Predictions of a model fitted to DFT for known or invented materials:

hexagonal Sb3CuAu2In3 (No. 189) | ML-r2SCAN | plasma frequency: 5.24 eV
hexagonal HfCuZn (No. 187) | ML-r2SCAN | plasma frequency: 5.42 eV
orthorhombic U6Ni2Rh (No. 71) | ML-r2SCAN | plasma frequency: 1.87 eV
hexagonal FeNiGe (No. 189) | ML-r2SCAN | plasma frequency: 2.52 eV
hexagonal Ta4InSnB2 (No. 187) | ML-r2SCAN | plasma frequency: 3.96 eV
YAg2Ir3 (P6/mmm) | ML-r2SCAN | plasma frequency: 4.25 eV
rhombohedral LaIrPd2Al4 (No. 166) | ML-r2SCAN | plasma frequency: 4.31 eV
Ba2NiPt4Sb3 (P-4m2) | ML-r2SCAN | plasma frequency: 3.44 eV
tetragonal Ca2CuN2 (No. 139) | ML-r²SCAN, from the Fermi surface | mean plasma frequency: 2.05 eV
trigonal Na3CuSn2Ga9 (No. 164) | ML-r2SCAN | plasma frequency: 4.89 eV
trigonal Hf4NiSi (No. 162) | ML-r2SCAN | plasma frequency: 2.92 eV
hexagonal Zr6RhPb2 (No. 189) | ML-r2SCAN | plasma frequency: 3.40 eV
orthorhombic Sc2ZrRh (No. 44) | ML-r2SCAN | plasma frequency: 3.57 eV
monoclinic Ca3Ir2Ge4 (No. 12) | ML-r2SCAN | plasma frequency: 3.13 eV
orthorhombic Fe9Co3Ru4 (No. 59) | ML-r2SCAN | plasma frequency: 3.24 eV
trigonal Y2AgAuBi2 (No. 156) | ML-r²SCAN+rVV10 | plasma frequency: 1.15 eV
triclinic Au7Sn (No. 2) | ML-r2SCAN | plasma frequency: 6.39 eV
monoclinic La2Rh2Zn (No. 15) | ML-r2SCAN | plasma frequency: 2.56 eV
hexagonal TbNi4Cu (No. 187) | ML-r2SCAN | plasma frequency: 3.73 eV
orthorhombic Zr5Al5Si2Pt6 (No. 35) | ML-r2SCAN | plasma frequency: 2.43 eV
tetragonal Mg4Mn3Ca8 (No. 115) | ML-r2SCAN | plasma frequency: 2.69 eV
monoclinic Sr7Y8Zr7Au2 (No. 8) | ML-r2SCAN | plasma frequency: 1.38 eV
hexagonal BaNi3Ir2 (No. 194) | ML-r2SCAN | plasma frequency: 3.51 eV
tetragonal VGa15Sn4 (No. 123) | ML-r2SCAN | plasma frequency: 5.57 eV
orthorhombic VCr2Ga (No. 40) | ML-r2SCAN | plasma frequency: 2.28 eV
monoclinic Y8Cs2Si (No. 12) | ML-r2SCAN | plasma frequency: 1.29 eV
trigonal Ca4MnGa6NiPd10 (No. 156) | ML-r2SCAN | plasma frequency: 4.16 eV
tetragonal MgMnPdPt (No. 119) | ML-r2SCAN | plasma frequency: 3.73 eV
orthorhombic Mg8Pt2Cu (No. 71) | ML-r2SCAN | plasma frequency: 5.66 eV
orthorhombic DyLuSi (No. 73) | ML-r2SCAN | plasma frequency: 2.28 eV
tetragonal Mn2FeCoSi3 (No. 123) | ML-r2SCAN | plasma frequency: 3.08 eV
BaTiGa10Ni4 (Immm) | ML-r2SCAN | plasma frequency: 3.44 eV